Estimated by a model fitted to DFT

crystal & functional & remark & result \\
\hline
ZnAl₂S₄ (110) deposited on Rb₂SnCl₆ (110) & ML-predicted r2SCAN+rVV10 & - & work of separation per unit area 0.29 J m⁻² \\
V (100) deposited on Rh₂O₃ (100) & ML-predicted r2SCAN+rVV10 & this method failed a lab check: work of separation & work of separation per unit area 4.58 J m⁻² \\
Pd₃Sn (111) deposited on rhombohedral MoS₂ (0001) & ML-predicted r2SCAN+rVV10 & this method failed a lab check: work of separation & work of separation per unit area 0.82 J m⁻² \\
Pd (100) deposited on LaInO₃ (100) & ML-predicted r2SCAN+rVV10 & this method failed a lab check: work of separation & work of separation per unit area 1.75 J m⁻² \\
Pm-3m TmMg(100) on Pa-3 PdAs2(100) & ML-predicted r2SCAN+rVV10 & - & work of separation per unit area 3.17 J m⁻² \\
Pt₂Si (101) deposited on Ta₂C (0001) & ML-predicted r2SCAN+rVV10 & - & work of separation per unit area 4.17 J m⁻² \\
Sr₃As₄ (110) deposited on FeAs₂ (101) & ML-predicted r2SCAN+rVV10 & - & work of separation per unit area 1.12 J m⁻² \\
NdS (100) deposited on Co₂FeSi (100) & ML-predicted r2SCAN+rVV10 & - & work of separation per unit area 2.15 J m⁻² \\
ScPt₃ (111) deposited on cubic PbTiO₃ (110) & ML-predicted r2SCAN+rVV10 & this method failed a lab check: work of separation & work of separation per unit area 1.94 J m⁻² \\
CsAu (110) deposited on InGaO₃ (0001) & ML-predicted r2SCAN+rVV10 & - & work of separation per unit area 0.65 J m⁻² \\
BaO₂ (001) deposited on InGaSb₂ (001) [zincblende (100)] & ML-predicted r2SCAN+rVV10 & - & work of separation per unit area 0.55 J m⁻² \\
Os (0001) on an orthorhombic perovskite-type LaScO₃ (001) substrate & ML-predicted r2SCAN+rVV10 & this method failed a lab check: a work of adhesion's change between two substrates & interface separation energy 1.65 J m⁻² \\
PrMg (110) deposited on LaFeO₃ (100) & ML-predicted r2SCAN+rVV10 & this method failed a lab check: work of separation & work of separation per unit area 2.47 J m⁻² \\
Pd (001) on a Co2Si-type Ni₂Si (210) substrate & ML-predicted r2SCAN+rVV10 & this method has passed no lab check, and failed one on pairs that react & interface separation energy 4.15 J m⁻² \\
hexagonal Co (0001) deposited on BaTe₃ (101) & ML-predicted r2SCAN+rVV10 & this method failed a lab check: work of separation & work of separation per unit area 1.75 J m⁻² \\
MgB₂ (10-11) deposited on FeAl₃Si₂ (001) & ML-predicted r2SCAN+rVV10 & - & work of separation per unit area 2.18 J m⁻² \\